Estimated by a model fitted to DFT

At the surrogate HSE06 level, an O self-interstitial paired with interstitial Be in monoclinic hafnium dioxide (remark: shallow levels aren't counted) shows a transition level above valence band (+2/0) of 1.74 eV.